Estimates for ideal, clean interfaces

crystal	functional	remark	work of separation [J/m²]
AlF$_{3}$ (01$\bar{1}$2)/MgI$_{2}$ (0001) stack	ML-predicted r2SCAN+rVV10	-	0.2
Pnma BaCu2S2(101) on P-3m1 Nd2O3(0001)	ML-predicted r2SCAN+rVV10	-	1
VP (10$\bar{1}$0)/InGaSb$_{2}$ (001) [zincblende (100)] stack	ML-predicted r2SCAN+rVV10	this method failed a lab check: work of separation	1.1
LaRh (010)/CsAu (110) stack	ML-predicted r2SCAN+rVV10	this method failed a lab check: work of separation	0.9
IrO$_{2}$ (110)/Ni$_{3}$P (110) stack	ML-predicted r2SCAN+rVV10	-	2
ThIr$_{5}$ (11$\bar{2}$1)/Cs (110) stack	ML-predicted r2SCAN+rVV10	-	1.3
F-43m GaP(111)B on Fm-3m CdF2(111)	ML-predicted r2SCAN+rVV10	-	0.8
hexagonal NbN (10$\bar{1}$2)/Ag$_{2}$SiS$_{3}$ (001) stack	ML-predicted r2SCAN+rVV10	this method failed a lab check: work of separation	2.3
Pd$_{7}$Se$_{4}$ (100)/IrSi (011) stack	ML-predicted r2SCAN+rVV10	-	2.5
F-43m TiNiSn(110) on P42/mnm MnF2(100)	ML-predicted r2SCAN+rVV10	-	1.5
C2/m Nb6C5(11-1) on I4/mcm Hf2Ge(211)	ML-predicted r2SCAN+rVV10	-	3.8
CuAu (001)/Bi$_{3}$Se$_{4}$ (0001) stack	ML-predicted r2SCAN+rVV10	-	1.6
AlB$_{2}$ (0001)/Mg (0001) stack	ML-predicted r2SCAN+rVV10	-	2.4
NiSi (001)/YbHg (110) stack	ML-predicted r2SCAN+rVV10	-	2.5
P63/mmc Be(0001) on P6/mmm YGa2(10-11)	ML-predicted r2SCAN+rVV10	-	2.3
Ti$_{3}$Ge (110)/Sr$_{3}$BiN (110) stack	ML-predicted r2SCAN+rVV10	this method failed a lab check: work of separation	1.5
Pt$_{2}$Si$_{3}$ (0001)/BaF$_{2}$ (111) stack	ML-predicted r2SCAN+rVV10	this method failed a lab check: work of separation	0.7
Ca$_{3}$VN$_{3}$ (010)/Ca$_{3}$BN$_{3}$ (110) stack	ML-predicted r2SCAN+rVV10	-	1.8
hexagonal BN (0001)/SrMg$_{2}$Bi$_{2}$ (0001) stack	ML-predicted r2SCAN+rVV10	-	0.4
P4/nmm PrOI(001) on P21/m Bi2In4S9(100)	ML-predicted r2SCAN+rVV10	-	0.2
Pt$_{2}$Si (101)/KZnF$_{3}$ (110) stack	ML-predicted r2SCAN+rVV10	this method failed a lab check: work of separation	0.5
TiAl$_{3}$ (112)/B$_{13}$C$_{2}$ (0001) stack	ML-predicted r2SCAN+rVV10	-	3.8
Hf$_{3}$Si$_{2}$ (100)/δ-NbN (100) stack	ML-predicted r2SCAN+rVV10	-	2.9
Ta$_{3}$B$_{2}$ (100)/Ni$_{3}$Ge (110) stack	ML-predicted r2SCAN+rVV10	-	5.9
P (010)/cubic PbTiO$_{3}$ (110) stack	ML-predicted r2SCAN+rVV10	-	0.3
Cu(001) on La2O3(0001) (A-type sesquioxide structure)	ML-predicted r2SCAN+rVV10	this method failed a lab check: a work of adhesion's change between two substrates	1
Pn-3m Ag2O(110) on C2/m MgV2O6(001)	ML-predicted r2SCAN+rVV10	-	0.9
Gd$_{2}$BiO$_{2}$ (101)/CsAgO (110) stack	ML-predicted r2SCAN+rVV10	this method failed a lab check: work of separation	0.8
BiO$_{2}$ (100)/Rb$_{2}$Se (110) stack	ML-predicted r2SCAN+rVV10	-	0.9
ScTe (10$\bar{1}$1)/YMg (100) stack	ML-predicted r2SCAN+rVV10	-	1.7
YB$_{12}$ (100)/cubic ZnS (110) stack	ML-predicted r2SCAN+rVV10	this method failed a lab check: work of separation	1
Pm-3m HoHg(100) on Cmce Bi2TeO6(010)	ML-predicted r2SCAN+rVV10	this method failed a lab check: work of separation	5.3